Formula	Space group	Theory	Reflectance (650 nm) [%]
Sr2MgAg4Si3	P-4m2	ML-r²SCAN	57.8
Sc4C2BiP	P-6m2, No. 187	ML-r²SCAN	45.3
IrTa4	C222, No. 21	ML-r²SCAN	62.7
CuGa2Zn3La2	Amm2, No. 38	ML-r²SCAN	59.4